Estimates from a network trained on simulations for possibly hypothetical materials (not simulated directly)

Crystal & Space group & Method & Static relative permittivity \\
\hline
MgV₂I₆ & No. 12 & ML-r2SCAN+U+rVV10 and HSE06 & 6.05 \\
Li₂RuNbO₆ & No. 146 & ML-PBEsol+U & 47.5 \\
Cs₂NaRh₃S₆ & No. 15 & ML-r²SCAN & 12.4 \\
Sc₂PbSe₄ & No. 227 & ML-r2SCAN and r2SCAN+rVV10 & 22.1 \\